Estimates, from a fitted model

Table. ML-estimated thermal conductivity κ [W/(m K)].
barium lanthanum neodymium selenide (Ba5La4Nd6Se20) = 0.98
silver bismuth sulfide (Ag3BiS3) = 0.284
Na2GeP2 = 2.86
La2PtBi = 1.15
As2Cr = 6.4
Na0.98Cs0.02F = 11.1
Zr0.9Se0.1CoSb = 10.6
Ce3GeAs5 = 1.51
manganic chloride (MnCl3) = 1.64
silver neodymium selenide (AgNdSe2) = 0.92
Al5C3O12 [Ia-3d] = 7.4
La25Si33Ni49 = 12.5
Er2Yb2Bi2Si6O21 = 3.21
Ba2ZnBi2Se3S3 = 0.52
Cs3Bi2I6Br3 [P-3m1] = 0.208
nickel oxide (Ni2O) = 23.9
Bi6MnO8(SeO4)2 = 1.17
cesium lithium bromide (Cs0.98Li0.02Br) = 0.74
LuGG (Lu3Ga5O12) = 7.4
magnesium antimonide (MgSb) [Pbca] = 2.86
Ta3Ge2 = 9.4
Cu3NbS3.81Se0.19 = 3.51
intermetallic KZnBi = 2.11
KBiTe2 = 0.78